Estimates, from a fitted model

# ML-estimated band-gap energy [eV]
Cu₂.₇₆S₀.₂₄B₇IO₁₃ = 2.99
NH₄Co₀.₂Fe₀.₈Br₃ = 2.99
Zn₁.₃Cd₀.₇NCl = 2.69
Y₁.₈₉Fe₀.₁₁Ru₂O₇ = 0.69
Cs₂NaFe₀.₆Al₀.₄Cl₆ = 2.79
Zn5Cd(Ga2Se5)3 = 2.37
Ce₃GaGe₀.₅S₆.₃O₀.₇ = 2.28
Cu₂GeSe₁.₄S₁.₆ (space group No. 44) = 1.28
Co₀.₉₆Zn₀.₀₄Ta₂O₅.₈₅N₀.₁ (space group No. 136) = 3.11
AgCs₂F₂I = 3.57
Li₀.₄Ag₀.₆AlTe₂ = 2.36
Ag₂Sn₀.₉₅Pb₀.₀₅Se₃ = 0.85
Ba₂YIn₀.₈₅Ga₀.₁₅Te₅ (space group No. 36) = 1.29
Na₀.₁₉Ag₀.₈₁GaSe₂ = 1.84
PbZn₀.₂₈₀₂Mg₀.₀₀₂₈Nb₀.₅₆₇Ti₀.₁₅O₃ = 3.33
Ca2Mg2Zr2NiN6 = 1.96
EuHgGe₀.₉₈Sn₀.₀₂Se₄ = 2.02
Sb₂P₀.₉V₂.₁H₃O₉ = 1.92
RuSi₀.₇Ge₀.₃ = 0.24
CdAg₂F₄ = 3.80
K₀.₀₁Ga₁.₉₉Se₂.₉₉ = 2.20
EuHF = 2.21
HoNaRb₂Cl₆ = 6.78
GaCsCl₃ = 4.48
La0.99Ce0.01I3 = 3.26
Tl2Sn(SbS3)2 = 1.55
SrNbS₀.₀₅N₀.₉₅O₂ = 1.96
SrTaPO2 = 1.27
K₂Co₀.₉Zn₀.₁C₄O₈ = 3.19
Al₀.₇₇In₀.₂₃Sb₀.₁As₀.₉ = 1.85
CsTi₀.₄₆W₁.₅₄O₆ = 3.36
ZnSi₀.₇₅Ge₀.₂₅As₂ = 1.61